ML estimates (not calculations).

titanium(0001) on top of X1 oxyorthosilicate-structured lanthanum oxyorthosilicate (100)
functional: ML-r2SCAN+rVV10 with HSE06 band edges
electron barrier: 1.5 eV

hafnium(0001)/single-layer tin diselenide contact
functional: ML-r2SCAN+rVV10
unrelaxed work of separation: 6.8 J/m²

RbSbO$_3$(11$\bar{2}$2) surface (P6$_3$22, #182)
functional: ML-r2SCAN+rVV10
ionization energy: 5.2 eV

La5Ga10Ag5Pd2Rh3 (P3m1)
functional: ML-r2SCAN
shear modulus: 29 GPa

Mg17Ta8N24 (C2/m)
functional: ML-r2SCAN
energy of formation: -1.3 eV/atom

FeSeI7 (P21/m)
functional: ML-r2SCAN+U+rVV10
mean electron mass: 4 m_e

bilayer LuAgAs$_2$Se$_6$
functional: ML-r2SCAN+rVV10
remark: this method failed a lab check
work of separation: 0.28 J/m²

gold(111) on top of rhombohedral oxyfluoride-structured yttrium oxyfluoride (0001)
functional: ML-r2SCAN+rVV10
remark: this method failed a lab check
work of separation: 0.4 J/m²

BaIn3Ge2Bi6Pt11 (P2/c)
functional: ML-r2SCAN
shear modulus: 29 GPa

ScRh$_3$/H-terminated diamond(111) interface
functional: ML-r2SCAN
interface energy: 0.6 J/m²

Be$_3$Re in contact with alumina
functional: ML-r2SCAN
remark: a learned potential made the glass; this method failed a lab check
effective work function: 3.8 eV

BiAlSn$_6$O$_{16}$ (C2/m, #12)
functional: ML-HSE06
predicted band gap: 2.0 eV

β-AlIn$_{0.25}$Ga$_{0.75}$O$_3$–β-Al$_{0.5}$In$_{0.25}$Ga$_{1.25}$O$_3$ heterointerface on a (010) β-Al$_{0.5}$Ga$_{1.5}$O$_3$ substrate
functional: an ML model of a dielectric-dependent hybrid+SOC
remark: this method failed a lab check
electron barrier from the first layer into the second: -0.4 eV

Ba$_3$SrCeTh$_3$N$_8$ (R$\bar{3}$m, #166)
functional: ML-r2SCAN+rVV10
energy of formation: -1.5 eV/atom

(Ga,B)O$_x$-inserted amorphous SiO$_2$/HfO$_2$ (inserted cations: 75% Ga, 25% B)
functional: ML-r2SCAN
remark: a learned potential made the glass; this method failed a lab check; the HfO2 is largely crystalline
threshold shift: 0.10 V

platinum(100) on a tantalum dioxide (100) substrate
functional: ML-r2SCAN+rVV10
remark: this method failed a lab check
work of separation: 2.5 J/m²

RhPS (P2$_1$3, #198)
functional: ML-HSE06
electronic permittivity: 14

K$_2$Pd(H$_2$O$_2$)(CN)$_4$ (C2/c, #15)
functional: ML-r2SCAN
bulk modulus: 18 GPa

Sr$_8$Ca$_8$AlIrPd$_4$(1 1 0) surface (P4mm, #99)
functional: an ML model of the study of adsorption in HSE06+D4 (starting from r2SCAN's structures)
adsorption energy of OH by HSE06+D4: -2.3 eV

Gd$_9$Lu$_3$N$_8$ (I4/mcm, #140)
functional: ML-r2SCAN
shear modulus: 72 GPa

TmHfSbO$_6$ (P$\bar{3}$1c, #163)
functional: ML-r2SCAN
mean electron mass: 0.6 m_e

hafnium nitride (100)/single-layer tin disulfide contact
functional: ML-r2SCAN+rVV10
unrelaxed work of separation: 3.8 J/m²

Y$_2$Mn$_3$Cu$_9$Sb$_7$(1 1 0) surface (P4/mbm, #127)
functional: ML-r2SCAN
surface energy: 0.7 J/m2

LaRh$_3$/germanium(111) interface
functional: ML-r2SCAN with HSE06 band edges
remark: this method failed a lab check
electron barrier: 0.6 eV

In on c-BN(110)
functional: ML-r2SCAN
interface energy: 3.3 J/m²

melt-quenched amorphous Si:H (24 at.% H, ρ = 2.258 g/cm³)
functional: ML-r2SCAN
remark: a learned potential made the glass
static dielectric constant: 14

Al with Se in solid solution (450 K)
functional: ML-r2SCAN
free energy of segregation to grain boundaries: -0.9 eV

V$_3$Ga$_4$Sn$_4$W$_3$ (C2/m, #12)
functional: ML-r2SCAN, from the Fermi surface
mean plasma frequency: 2.2 eV

V$_3$Co in contact with zirconia
functional: ML-r2SCAN
remark: a learned potential made the glass; this method failed a lab check
effective work function: 4.0 eV

Ti$_2$VFeSnO$_{10}$(1 0 $\bar{1}$) surface (P$\bar{1}$, #2), from the bulk band edges
functional: ML-HSE06
ionization energy: 8.5 eV

Sr3MgGeTe2 (P4/nmm)
functional: ML-r2SCAN+rVV10
energy of formation: -1.4 eV/atom

Y$_5$RhAu$_9$ (P$\bar{4}$3m, #215)
functional: ML-r2SCAN
bulk modulus: 109 GPa